Estimates for ideal, clean interfaces

[estimated r2SCAN+rVV10] PtCoO2(0001) [R-3m]/In(101) [I4/mmm] interface: ideal work of separation (W_sep) = 4.25 J/m^2